ZnTe (space group R-3m, #166), neutral missing Te atom, in the tellurium-rich limit
functional: ML-r2SCAN+D4
defect formation energy: 2.81 eV

MgCoSbPt7Rh (space group R-3m, #166), neutral missing Co atom, in the cobalt-rich limit
functional: ML-r²SCAN
defect formation energy: 0.89 eV

K7Cu2Ag2AlAs4 (space group Cm), neutral Ag vacancy, Ag-rich
functional: ML-r2SCAN+rVV10
defect formation energy: 0.93 eV

CdAlSbTe (space group R3m, #160), neutral missing Te atom, in the tellurium-rich limit
functional: ML-r2SCAN+rVV10
defect formation energy: 2.54 eV

AcSb3O6 (space group I4_1, #80), neutral missing Ac atom, in the actinium-rich limit
functional: ML-r²SCAN
defect formation energy: 11.97 eV

La5Cu2Pd32Au3 (space group Pmmm), neutral Pd vacancy, Pd-rich
functional: ML-r²SCAN
defect formation energy: 0.37 eV

Au2GaC (space group P6_3/mmc, #194), neutral missing C atom, in the carbon-rich limit
functional: ML-r²SCAN
defect formation energy: 0.68 eV

Cr3Si-type Nb3Sb, neutral missing Nb atom, in the niobium-rich limit
functional: ML-r²SCAN
defect formation energy: 2.44 eV

SrMnIrO6 (space group P312), neutral Mn vacancy, Mn-rich
functional: ML-r2SCAN+U
defect formation energy: 8.31 eV

Y3MnSi3Pd2 (space group Pnma, #62), neutral missing Pd atom, in the palladium-rich limit
functional: ML-r²SCAN
defect formation energy: 2.49 eV

Mn2TeZn (space group P-3m1, #164), neutral missing Mn atom, in the manganese-rich limit
functional: ML-r²SCAN
defect formation energy: 0.30 eV

Bi2SnTe4 (space group P-6m2, #187), neutral missing Te atom, in the tellurium-rich limit
functional: ML-HSE06+D3
defect formation energy: 1.82 eV

CaNi2O4 (space group I4_1/a, #88), neutral missing Ca atom, in the calcium-rich limit
functional: ML-r2SCAN+U
defect formation energy: 9.02 eV

ZnSiO3 (space group Pbca), neutral Zn vacancy, Zn-rich
functional: ML-r²SCAN
defect formation energy: 6.83 eV

Gd3LiO6 (space group P-1, #2), neutral missing O atom, in the oxygen-rich limit
functional: ML-r²SCAN
defect formation energy: 1.17 eV

Na4PbSi2S2 (space group P-3m1, #164), neutral missing S atom, in the sulfur-rich limit
functional: ML-r²SCAN
defect formation energy: 4.56 eV

Rb2CdBr4 (space group P21/m), neutral Rb vacancy, Rb-rich
functional: ML-r2SCAN+rVV10
defect formation energy: 5.25 eV

La12GeAs3O4 (space group Pm, #6), neutral missing O atom, in the oxygen-rich limit
functional: ML-r²SCAN
defect formation energy: 6.45 eV

C13H6O4S5 (space group Cm, #8), neutral missing O atom, in the oxygen-rich limit
functional: ML-r²SCAN
defect formation energy: 2.30 eV

C7H8O2Se (space group P21/c), neutral O vacancy, O-rich
functional: ML-r2SCAN+rVV10
defect formation energy: 2.30 eV

Sr2BP2F (space group Pnma, #62), neutral missing B atom, in the boron-rich limit
functional: ML-r²SCAN
defect formation energy: 2.07 eV

CsSbTeO6 (space group Imma, #74), neutral missing O atom, in the oxygen-rich limit
functional: ML-HSE06
defect formation energy: 2.36 eV

EuVCd16Bi7P7O48 (space group P-1, #2), neutral missing O atom, in the oxygen-rich limit
functional: ML-r²SCAN
defect formation energy: 2.09 eV

Ag2BePtS4 (space group I-4, #82), neutral missing S atom, in the sulfur-rich limit
functional: ML-HSE06+D3
defect formation energy: 1.55 eV